A machine-learned model estimated all of the following values to approximate the stated functional; they are not calculations or measurements. Some random noise has been added.

We report the ML-estimated HSE06 pairing energy (isolated neutral defects minus neutral pair, positive if bound) for a complex of Ag at an interstitial site and the Sr vacancy at nearest-neighbour separation in SrTiO3 as 5.6 eV.
Property: segregation energy (negative when the best interface site is more stable than a site inside the semiconductor); system: an interstitial B atom at the junction of Ga and Si(001) (remark: an idealized interface); ML-estimated r2SCAN value: -3.56 eV.
For the segregation energy (negative when the best interface site is more stable than a site inside the semiconductor) for the Ru interstitial located at the Ge(001)/ZrGe2 boundary (remark: an idealized interface), the ML-estimated r2SCAN value is about -3.01 eV.
Here the segregation energy (energy change on moving the dopant from inside the semiconductor to its most stable interface site) for the Pd interstitial sitting between the PdGe film and the Ge(111) surface (remark: an idealized interface) is given by ML-estimated r2SCAN as about -1.6 eV.
Our ML-estimated r2SCAN estimate of the dopant segregation energy (positive if the dopant prefers the semiconductor interior to every interface site) for the Ti interstitial at an interface site in the Ni5Ga3/Si(001) stack (remark: an idealized interface) is -1.37 eV.
Estimated binding energy (neutral pair relative to its separate neutral parts, positive if bound) for an interstitial Zr atom paired with interstitial Nb at nearest-neighbour distance in LaAlO3 (R-3c) (ML-estimated HSE06): about 2.4 eV.
Using ML-estimated HSE06, we find that the binding energy (cost of moving the two defects far apart, all species neutral) for one Cl atom in an interstitial position paired with one Au atom in place of a host Ga atom at nearest-neighbour distance in zinc-blende GaSb is 0.42 eV.
With ML-estimated r2SCAN, the interface segregation energy for the B interstitial at the interface of FeB4 on Si(110) (remark: an idealized interface) is about -2.9 eV.
Evaluating the binding energy (drop in energy from two distant neutral defects to one neutral pair) for the first-neighbour pair formed by the Fe_i defect and Co on the Al sublattice in AlN with ML-estimated HSE06 gives about 2.27 eV.
The short answer is that the ML-estimated HSE06 binding energy (drop in energy from two distant neutral defects to one neutral pair) for Bi occupying one Zn site and an extra Au atom between lattice sites in adjacent positions in the InGaZnO4 lattice is about 1.1 eV.
In the case of substitutional C on the La site with the Pd_i defect as its nearest neighbour in La2O3, the complex binding energy (sum of the two neutral formation energies minus that of the neutral pair) from ML-estimated HSE06 is 1.8 eV.
If ML-estimated r2SCAN+rVV10 is used for CuAu(101) on Zr-ended ZrB2(0001) (aluminium diboride structure) with C at 7.7 atoms per nm² trapped beneath the film (remark: this method has passed no lab check, and failed one on pairs that react), the resulting relaxed separation work (lower of the values for leaving the impurity on the film or on the substrate) is 2.5 J/m2.
ML-estimated HSE06 attachment energy (one extra neutral interstitial joining a neutral cluster, positive if bound) for W at an interstitial site trapped by a vacancy with one Ga on neighbouring lattice sites in silicon: 2.8 eV.
The relaxed interfacial work of separation obtained with ML-estimated r2SCAN for a film of Al(111) on N-ended Ti3AlN(001) (antiperovskite structure) with an amount of Cl equivalent to 0.17 ML at the interface (remark: not checked against measurements) is 0.59 J/m².
In ML-estimated r2SCAN+rVV10, the interfacial work of separation (both surfaces relaxed, impurity retained by the one that binds it more strongly) associated with Ir(001) on Li2SiO3(100) (lithium metasilicate structure) with 0.30 ML of N where the two meet (remark: this method failed a lab check: a work of adhesion's change between two substrates) is 0.7 J/m².
For the pair binding energy for the F_O substitutional defect with the F-on-O substitution as its nearest neighbour in β-Ga2O3 (remark: all defects neutral), the ML-estimated HSE06 value is -0.25 eV.
